Estimates, from a fitted model

# ML-estimated melting point T_m [K]; ML-estimated bulk modulus [GPa]; ML-estimated characteristic Debye temperature [kelvins]; ML-estimated shear modulus [GPa]
Ca0.37Cd0.63F2 is 1361 86 356 33
BPt6 (space group C2/c) is 1565 267 223 62
NBr3 is 249 8.0 121 5.0
Tm5P24 is 1347 69 374 42
CuSiS3 (space group Pmma) is 1004 32.4 277 17
As3N4 is 781 55 365 40
Cs3GdBr6 is 1006 13.9 119 6.3
NdAlS3 (space group Pnma) is 1503 86 360 42
PrV2 (space group Fd-3m) is 1341 76 183 19
Sm2Ge2S7 (space group P-1) is 1279 46.6 267 23
As2Se5 is 512 13.6 159 10
Rb1.8Cs0.2TeBr6 is 964 14.7 129 7.1
CsBaF3 is 1282 36.6 220 16
Li5N3O4F3 is 571 29.9 406 19
Cs9SmAg3Cl15 is 844 18.2 142 7.3
Er2TeO6 is 2226 157 418 68